{"compound": "Cd2CoCuGa2F14", "space_group": "C2/c", "method": "ML-r2SCAN", "elastic stiffness C33 [GPa]": 121}
{"compound": "Ga6SnPbF13", "space_group": "R-3", "method": "ML-r2SCAN", "elastic stiffness C33 [GPa]": 47}
{"compound": "Ge24Bi7PRh8", "space_group": "P-62m", "method": "ML-r2SCAN", "elastic stiffness C33 [GPa]": 152}
{"compound": "SmGa3Co4Ni8Ir", "space_group": "F222", "method": "ML-r2SCAN", "elastic stiffness C33 [GPa]": 299}
{"compound": "BiMoS3", "space_group": "Pma2", "method": "ML-r²SCAN+rVV10", "elastic stiffness C33 [GPa]": 52}
{"compound": "Ag3Mg2F8", "space_group": "C2/m", "method": "ML-r2SCAN", "elastic stiffness C33 [GPa]": 85}
{"compound": "LaMnGa6", "space_group": "P4/mmm", "method": "ML-r2SCAN", "elastic stiffness C33 [GPa]": 122}
{"compound": "YScCu2WSe6", "space_group": "Cm", "method": "ML-r²SCAN+rVV10", "elastic stiffness C33 [GPa]": 105}
{"compound": "ScRuAuZn", "space_group": "Pmmm", "method": "ML-r2SCAN", "elastic stiffness C33 [GPa]": 216}
{"compound": "Ti5Ru4Ge", "space_group": "P4/mmm", "method": "ML-r2SCAN", "elastic stiffness C33 [GPa]": 330}
{"compound": "Ti5PtZn4", "space_group": "Pmma", "method": "ML-r2SCAN", "elastic stiffness C33 [GPa]": 190}
{"compound": "CaY2Ag9", "space_group": "R-3m", "method": "ML-r2SCAN", "elastic stiffness C33 [GPa]": 123}
{"compound": "Y4AuZn3", "space_group": "P4/mmm", "method": "ML-r2SCAN", "elastic stiffness C33 [GPa]": 109}
{"compound": "SrHf(BO3)2", "space_group": "R-3", "method": "ML-r2SCAN", "elastic stiffness C33 [GPa]": 117}
{"compound": "Y13In4Cu8Ir6", "space_group": "P2/m", "method": "ML-r2SCAN", "elastic stiffness C33 [GPa]": 129}
{"compound": "C3A", "space_group": "P2_1", "method": "ML-r2SCAN", "elastic stiffness C33 [GPa]": 163}
{"compound": "PdYO2", "space_group": "R-3m", "method": "ML-r2SCAN", "elastic stiffness C33 [GPa]": 299}
{"compound": "VFeHg2", "space_group": "Pmn2_1", "method": "ML-r2SCAN", "elastic stiffness C33 [GPa]": 123}
{"compound": "Mg3Co3InSn2", "space_group": "Amm2", "method": "ML-r2SCAN", "elastic stiffness C33 [GPa]": 121}
{"compound": "chromium heminitride", "space_group": "P2/c", "method": "ML-r2SCAN", "elastic stiffness C33 [GPa]": 316}
{"compound": "Mn3Zn4", "space_group": "Immm", "method": "ML-r2SCAN", "elastic stiffness C33 [GPa]": 147}
{"compound": "ZrAs2S6", "space_group": "P4_2/m", "method": "ML-r2SCAN", "elastic stiffness C33 [GPa]": 72}
{"compound": "Ca3SnIn4", "space_group": "P4/mmm", "method": "ML-r2SCAN", "elastic stiffness C33 [GPa]": 64}
{"compound": "Sr2Y5Ge6P3Pd8", "space_group": "Cm", "method": "ML-r2SCAN", "elastic stiffness C33 [GPa]": 171}